These calculated values have been blurred a little, so none is exact

zinc-blende ZnS (space group F-43m, No. 216), V(S)-Hᵢ associate / approximate HSE / (+3/+1) thermodynamic transition level above the valence band edge 0.15 eV
alpha-GaN, As(N)-C(N) associate / approximate HSE / (+3/+2) thermodynamic transition level below the conduction band edge 3.78 eV
m-ZrO₂, Cl(O)-Hᵢ associate / approximate HSE (remark: the host may rearrange around Cl_O(+3)) / association energy (Cl(O)••• + Hᵢ• ⇌ (Cl(O)-Hᵢ)••••, energy released on pairing) 0.18 eV
monoclinic HfO₂ (space group P2₁/c, No. 14), Hᵢ-Nᵢ associate / approximate HSE (remark: the host may rearrange around H_i–N_i(-4); H_i–N_i(-4) may not be converged; H_i–N_i can rearrange into a lower defect; N_i(-3) can rearrange into a lower defect; the host may rearrange around N_i(-3); N_i can rearrange into a lower defect) / association energy (Hᵢ′ + Nᵢ′′′ ⇌ (Hᵢ-Nᵢ)′′′′, energy released on pairing) -0.82 eV
B1 MgO, N(O)-Na(Mg) associate / approximate HSE / association energy (EF at midgap, energy released on pairing) -0.6 eV
cuprite (Cu₂O), N(O)-N(O) associate / approximate HSE / association energy (N(O)′ + N(O)′ ⇌ (N(O)-N(O))′′, energy released on pairing) -0.57 eV
cubic Sc₂O₃, N(O)-Si(Sc) associate / approximate HSE / association energy (N(O)• + Si(Sc)• ⇌ (N(O)-Si(Sc))••, energy released on pairing) 0.91 eV
wurtzite ZnO, interstitial fluorine (Fᵢ) diffusion, q = -1 / approximate r²SCAN / ΔEm for migration in the (0 0 1) plane 0.68 eV
zinc-blende GaAs, interstitial tin (Snᵢ) diffusion, q = +2 / approximate r²SCAN / migration energy (Em) for three-dimensional transport 1.45 eV
hafnon (HfSiO₄), Si(Hf)-Hᵢ associate / approximate HSE / association energy (neutral defects, energy released on pairing) 2.95 eV
w-AlN, Be(Al)-V(Al) associate / approximate HSE (remark: Be_Al–v_Al(+2) can rearrange into a lower defect; the host may rearrange around Be_Al–v_Al(+2); Be_Al–v_Al(+1) can rearrange into a lower defect; the host may rearrange around Be_Al–v_Al(+1); Be_Al–v_Al can rearrange into a lower defect) / (+2/+1) thermodynamic transition level below the conduction band edge 4.88 eV
alpha-quartz GeO2 (space group P3121), Si on Ge's site next to Y on Ge's site / approximate HSE (remark: Si_Ge–Y_Ge can rearrange into a lower defect; the host may rearrange around Si_Ge–Y_Ge(+1)) / (+1/0) thermodynamic transition level above the valence band edge 0.74 eV